Estimated by a model fitted to DFT

{"compound": "Cu6Sn5(110)/MgAg(100) interface", "method": "ML-r2SCAN+rVV10", "work of separation W_sep [J/m^2]": 1.99}
{"compound": "Mg(0001) on N-ended MoN(11−20) (δ-MoN structure)", "method": "ML-r2SCAN+rVV10", "remark": "this method has passed no lab check, and failed one on pairs that react", "work of separation W_sep [J/m^2]": 1.84}
{"compound": "Co2MnSi(111)/CdUO4(010) interface", "method": "ML-r2SCAN+rVV10", "remark": "this method failed a lab check: work of separation", "work of separation W_sep [J/m^2]": 2.03}
{"compound": "Hf2S(10-10)/MoB(001) interface", "method": "ML-r2SCAN+rVV10", "work of separation W_sep [J/m^2]": 3.15}
{"compound": "Ta(110)/ZrC(100) interface", "method": "ML-r2SCAN+rVV10", "work of separation W_sep [J/m^2]": 3.6}
{"compound": "Ir2P(110)/Ag2SO4(011) interface", "method": "ML-r2SCAN+rVV10", "remark": "this method failed a lab check: work of separation", "work of separation W_sep [J/m^2]": 1.54}
{"compound": "Al(110)/NaBr(100) interface", "method": "ML-r2SCAN+rVV10", "remark": "this method failed a lab check: work of separation", "work of separation W_sep [J/m^2]": 0.26}
{"compound": "MoC(10-10)/Cu3Ge(100) interface", "method": "ML-r2SCAN+rVV10", "work of separation W_sep [J/m^2]": 2.89}
{"compound": "CuAu(001)/Hf3Si2(110) interface", "method": "ML-r2SCAN+rVV10", "work of separation W_sep [J/m^2]": 4.34}
{"compound": "hexagonal NbN(10-10)/Ta5B6(111) interface", "method": "ML-r2SCAN+rVV10", "work of separation W_sep [J/m^2]": 2.69}
{"compound": "YCu5(10-10)/Hf5Te4(110) interface", "method": "ML-r2SCAN+rVV10", "work of separation W_sep [J/m^2]": 1.58}
{"compound": "LaZn(110)/Nb5Ge3(110) interface", "method": "ML-r2SCAN+rVV10", "work of separation W_sep [J/m^2]": 2.88}